Estimates for ideal, clean interfaces

We ran ML-r2SCAN+rVV10 on Bi₄Se₃(0001) (R-3m) on Cu₂SnTe₃(101) (Imm2) and found that its work of separation W_sep is 0.46 J m-2.

When Nb₃Sn(110) (Pm-3n) on IrO₂(110) (P4₂/mnm) is calculated with ML-r2SCAN+rVV10, the work of separation W_sep is 5.11 J m-2.

When ZrAl₃(101) (I4/mmm) on YGe(010) (Cmcm) is calculated with ML-r2SCAN+rVV10, the work of separation W_sep is 2.22 J m-2.

When LaH₂(110) (Fm-3m) on SrZrO₃(001) (Pnma) is calculated with ML-r2SCAN+rVV10 (remark: this method failed a lab check: work of separation), the work of separation W_sep is 1.29 J m-2.

We ran ML-r2SCAN+rVV10 on Ti(10-10) (P6₃/mmc) on CaSnO₃(01-12) (R-3) (remark: this method failed a lab check: work of separation) and found that its work of separation W_sep is 3.47 J m-2.

We ran ML-r2SCAN+rVV10 on SrCl₂(111) (Fm-3m) on Th₃N₄(0001) (R-3m) and found that its work of separation W_sep is 0.45 J m-2.

We ran ML-r2SCAN+rVV10 on Mo₂GaC(0001) (P6₃/mmc) on AlTi₄N₃(0001) (P6₃/mmc) and found that its work of separation W_sep is 6.42 J m-2.

When VN(100) (Fm-3m) on YCo₅(10-10) (P6/mmm) is calculated with ML-r2SCAN+rVV10, the work of separation W_sep is 2.46 J m-2.

When BaS₃(001) (P-42₁m) on CaIn₂P₂(0001) (P6₃/mmc) is calculated with ML-r2SCAN+rVV10, the work of separation W_sep is 1.14 J m-2.

When NiAl(111) (Pm-3m) on Au(111) (Fm-3m) is calculated with ML-r2SCAN+rVV10, the work of separation W_sep is 2.93 J m-2.

We ran ML-r2SCAN+rVV10 on Fe(110) (Im-3m) on CoGa(110) (Pm-3m) and found that its work of separation W_sep is 4.71 J m-2.

We ran ML-r2SCAN+rVV10 on Be(0001) (P6₃/mmc) on ZnTe(100) (F-43m) (remark: this method failed a lab check: work of separation) and found that its work of separation W_sep is 0.82 J m-2.

When Fm-3m CoSi2(111) on Fm-3m Cu(110) is calculated with ML-r2SCAN+rVV10, the work of separation W_sep is 3.1 J m-2.

We ran ML-r2SCAN+rVV10 on CaPtO₃(110) (Cmcm) on HfO₂(001) (P4₂/nmc) and found that its work of separation W_sep is 2.18 J m-2.

We ran ML-r2SCAN+rVV10 on Hf₂Te(100) (C2/m) on RuAl(110) (Pm-3m) and found that its work of separation W_sep is 2.76 J m-2.

When Pd(110) (Fm-3m) on PaAs(100) (Fm-3m) is calculated with ML-r2SCAN+rVV10, the work of separation W_sep is 4.08 J m-2.